Compound  Symmetry  Functional  Remark  Result
monoclinic potassium silver zirconium selenide KAgZrSe$_3$  C2/c  ML-r2SCAN+rVV10  -  cohesive energy 4.24 eV/atom
monoclinic cesium silver fluoride CsAg$_5$F$_6$  C2/m  ML-DFT (r2SCAN)  -  r2SCAN gap without the coupling 0.67 eV
trigonal actinium aluminum molybdenum selenide AcAlMoSe$_6$  P312  ML-DFT (r2SCAN)  -  hole mass (along c) 1.14 m_e
hexagonal NdH2F  P63/mmc  ML-DFT (r2SCAN)  4f levels left out  r2SCAN gap without the coupling 2.08 eV
monoclinic yttrium vanadium selenide YV$_2$Se$_4$  Cm  ML-DFT (r2SCAN)  -  longitudinal sound speed 4.55 km/s
rhombohedral MgGeBiS  R3m  ML-GW (G0W0 from r2SCAN)  -  estimated least direct gap with spin-orbit coupling 0.93 eV
rhombohedral strontium copper aluminum germanide Sr$_2$Cu$_6$AlGe  R$\bar{3}$m  ML-DFT (r2SCAN)  -  universal anisotropy index 0.88
tetragonal BaCa$_4$MgGaN$_5$  P4mm  ML-DFT (r2SCAN)  -  birefringence 0.090
GaAg7Te7O26  Pbcn  ML-DFT (r2SCAN)  -  mean sound speed 2.70 km/s
La2IrAl8  P4/mmm  ML-DFT (r2SCAN)  -  interband ε2 (0.5 eV) 34.0
BaRhN3  C2/m  ML-DFT (r2SCAN)  -  elastic constant (C13) 34 GPa
triclinic bismuth gallium sulfide Bi$_3$GaS$_6$  P$\bar{1}$  ML-r2SCAN+rVV10 shifted to the HSE06 gap  -  refractive index at 589 nm 3.63